Machine-learning estimates, not calculations

ML-HSE run on 4H-SiC (#186), Au-Zn pair (AuC–ZnSi) finished: E_bind (isolated defects minus complex) for Au_C^{0} + Zn_Si^{-1} → (Au_C-Zn_Si)^{-1} = 2.18 eV
estimated HSE run on beta-Ga2O3, Mo-N pair (Mo_Ga–N_i) finished: E_bind (isolated defects minus complex) for Mo_Ga^{+1} + N_i^{0} → (Mo_Ga-N_i)^{+1} = 0.93 eV
surrogate HSE run on β-Si3N4 (#176), Ge-Se pair (GeSi–SeN) finished: E_bind (isolated defects minus complex) for neutral defects = 0.77 eV
surrogate HSE run on ceria (CeO2), Sc-vacancy pair (ScCe–VCe) (remark: shallow levels aren't counted) finished: (0/−1) charge transition level below the CBM = 2.4 eV
ML-estimated HSE run on ZrHfO4 (#7), Sc-Sc pair (ScZr–ScZr), ordered mixed crystal finished: E_bind (isolated defects minus complex) for n-type limit, E_F = E_c = -0.15 eV
surrogate HSE run on monoclinic HfO2 (P21/c), W on Hf's site next to interstitial Li finished: E_bind (isolated defects minus complex) for E_F = E_v + E_g/2 = -0.05 eV
surrogate HSE run on wurtzite AlN (P63mc), Hf on Al's site next to interstitial Mn finished: E_bind (isolated defects minus complex) for neutral defects = 1.05 eV
estimated r²SCAN run on bixbyite In2O3 (#206), diffusion of interstitial Ga, triply positive finished: migration barrier = 0.95 eV
estimated HSE run on 2H-MoS2 (P63/mmc), Na on Mo's site next to O on S's site (remark: shallow levels aren't counted) finished: (−2/−3) charge transition level above the VBM = 1.06 eV
ML-estimated HSE run on zinc-blende ZnS (#216), Cl-Cl pair (Cl_i–Cl_i) finished: E_bind (isolated defects minus complex) for Cl_i^{0} + Cl_i^{0} → (Cl_i-Cl_i)^{0} = 1.27 eV
surrogate HSE run on rutile GeO2 (#136), As-Ba pair (AsGe–BaGe) (remark: shallow levels aren't counted) finished: (+1/0) charge transition level above the VBM = 1.03 eV
ML-predicted HSE run on rhombohedral LaAlO3 (R-3c), Li on La's site next to Si on Al's site finished: E_bind (isolated defects minus complex) for neutral defects = 5.03 eV
estimated HSE run on alpha-GaN, Sn-F pair (Sn_Ga–F_i) (remark: shallow levels aren't counted) finished: (+2/0) charge transition level below the CBM = 3.08 eV
ML-predicted HSE run on zinc-blende GaAs (#216), In-Li pair (InGa–LiGa) finished: E_bind (isolated defects minus complex) for neutral defects = 0.05 eV
ML-r²SCAN run on θ-Al2O3 (#12), diffusion of the As_Al-V_Al complex, triply negative finished: migration barrier = 2.99 eV
ML-HSE run on diamond cubic Si (Fd-3m), S on Si's site next to interstitial K finished: E_bind (isolated defects minus complex) for S_Si^{0} + K_i^{+1} → (S_Si-K_i)^{+1} = 0.72 eV
surrogate r²SCAN run on bulk 2H-WSe2 (#194), diffusion of interstitial Au, singly negative finished: migration barrier = 1.14 eV
ML-estimated HSE run on zinc-blende InP (F-43m), C on In's site next to Nb on In's site (remark: shallow levels aren't counted) finished: (+3/+2) charge transition level above the VBM = 0.5 eV
surrogate HSE run on CdTe (F-43m), P migration by the interstitial mechanism, zinc-blende, charge +5 finished: migration barrier = 1.94 eV
ML-predicted HSE run on zircon-type HfSiO4, Al-Mg pair (AlSi–MgSi) finished: E_bind (isolated defects minus complex) for Al_Si^{-1} + Mg_Si^{+1} → (Al_Si-Mg_Si)^{0} = 0.78 eV
estimated HSE run on wurtzite ZnO (#186), Na-Se pair (NaZn–SeO) finished: E_bind (isolated defects minus complex) for n-type limit, E_F = E_c = -0.11 eV
ML-predicted HSE run on orthorhombic YF3 (#62), diffusion of interstitial La, triply positive finished: migration barrier = 1.96 eV
ML-r²SCAN run on fluorite-type NiSi2 (#225), diffusion of the Zn_Si-V_Si complex finished: migration barrier = 1.83 eV
estimated HSE run on monoclinic ZrO2, Ca-Li pair (Ca_Zr–Li_i) (remark: shallow levels aren't counted) finished: (+1/−1) charge transition level above the VBM = 1.08 eV
ML-predicted HSE run on anatase TiO2 (#141), Hf-Li pair (HfTi–LiTi) finished: E_bind (isolated defects minus complex) for Hf_Ti^{0} + Li_Ti^{+1} → (Hf_Ti-Li_Ti)^{+1} = 0.07 eV
estimated HSE run on alpha-Ge, Be-Na pair (Be_i–Na_i) finished: E_bind (isolated defects minus complex) for Be_i^{0} + Na_i^{+1} → (Be_i-Na_i)^{+1} = 0.46 eV
surrogate HSE run on MgO (Fm-3m), Ca on Mg's site next to Sc on Mg's site finished: E_bind (isolated defects minus complex) for n-type limit, E_F = E_c = 0.13 eV
ML-estimated r²SCAN run on bixbyite Y2O3 (#206), diffusion of the Cl_O-V_O complex, singly positive finished: migration barrier = 2.76 eV
ML-estimated r²SCAN run on wurtzite BeO (#186), diffusion of the Cl_O-V_O complex, singly negative finished: migration barrier = 5.65 eV
surrogate HSE run on Si2N2O (Cmc21), Ag on Si's site next to interstitial Fe finished: E_bind (isolated defects minus complex) for neutral defects = 4.4 eV
ML-predicted HSE run on cubic BAs (F-43m), F on As's site next to Mg on B's site (remark: shallow levels aren't counted) finished: (+1/0) charge transition level below the CBM = 1.08 eV
ML-estimated r²SCAN run on hexagonal La2O3 (#164), diffusion of interstitial Pd, doubly positive finished: migration barrier = 1.51 eV